Ru12Se15S5F8 (space group R3m, #160) by ML-r²SCAN+rVV10 => elastic constant C12 49 GPa
CsMn2Cl5 (space group I4/mcm) by ML-r²SCAN+rVV10 => elastic constant C12 13 GPa
BaKSb2 (space group P-62m, #189) by ML-r²SCAN+rVV10 => elastic constant C12 19 GPa
Mo3Mg3CoZn2 (space group P-62m, #189) by ML-DFT (r2SCAN) => elastic constant C12 82 GPa
Y2OSi3 (space group Fmmm) by ML-DFT (r2SCAN) => elastic constant C12 56 GPa
Cu2SnPd15 (space group R3m) by ML-DFT (r2SCAN) => elastic constant C12 150 GPa
LaCu3Zn2 (space group Cmcm, #63) by ML-DFT (r2SCAN) => elastic constant C12 72 GPa
AcVO4 (space group I4_1/amd, #141) by ML-DFT (r2SCAN) => elastic constant C12 29 GPa
ZrCoSi (space group I4/mmm, #139) by ML-DFT (r2SCAN) => elastic constant C12 129 GPa
La2RhCuSi4 (space group Amm2, #38) by ML-DFT (r2SCAN) => elastic constant C12 69 GPa
Sr5Al2Sn5 (space group C2/m) by ML-DFT (r2SCAN) => elastic constant C12 23 GPa
LaGa2Ni2 (space group I4/mmm, #139) by ML-DFT (r2SCAN) => elastic constant C12 64 GPa
Ti5PdCu4 (space group P4/mmm, #123) by ML-DFT (r2SCAN) => elastic constant C12 113 GPa
Hf3Co3Ag2Pd4 (space group P2/m, #10) by ML-DFT (r2SCAN) => elastic constant C12 130 GPa
SmNi2Ge2 (space group I4/mmm, #139) by ML-DFT (r2SCAN) => elastic constant C12 65 GPa
BaZn2Tl2O4 (space group P4/nbm, #125) by ML-DFT (r2SCAN) => elastic constant C12 45 GPa
Tl2TiO5 (space group Cmcm, #63) by ML-DFT (r2SCAN) => elastic constant C12 107 GPa
CsHf6O2(CN2)3F15 (space group P3m1, #156) by ML-DFT (r2SCAN) => elastic constant C12 47 GPa
Pa2Pt2In (space group P4/mbm, #127) by ML-DFT (r2SCAN) => elastic constant C12 114 GPa
C2H5N4Br (space group P2_1, #4) by ML-r²SCAN+rVV10 => elastic constant C12 10 GPa
Cr6CoGe (space group Pm-3, #200) by ML-DFT (r2SCAN) => elastic constant C12 25 GPa
Hf8Zn5Ga4SnGe2 (space group Cm, #8) by ML-DFT (r2SCAN) => elastic constant C12 82 GPa
Cr6S5 (space group P3_121, #152) by ML-DFT (r2SCAN) => elastic constant C12 40 GPa
YbRu2Sn10 (space group Cmcm, #63) by ML-DFT (r2SCAN) => elastic constant C12 47 GPa
Na14YZr21Sc2O7 (space group P6_3/mmc, #194) by ML-DFT (r2SCAN) => elastic constant C12 35 GPa
Ba4CaMg3 (space group Pmmm) by ML-DFT (r2SCAN) => elastic constant C12 10 GPa
Ca4MgRuPt (space group P4/mmm, #123) by ML-DFT (r2SCAN) => elastic constant C12 25 GPa
Ag4ZnAl (space group Cmmm, #65) by ML-DFT (r2SCAN) => elastic constant C12 105 GPa
La8In4Sn2Sb4Ir3 (space group P4/mmm, #123) by ML-r²SCAN+rVV10 => elastic constant C12 49 GPa
Ca2ZnCuPd4 (space group Amm2) by ML-DFT (r2SCAN) => elastic constant C12 72 GPa
Rh3PtCu4 (space group P4/mmm, #123) by ML-DFT (r2SCAN) => elastic constant C12 154 GPa
RuTmP2 (space group P6_3/mmc, #194) by ML-DFT (r2SCAN) => elastic constant C12 106 GPa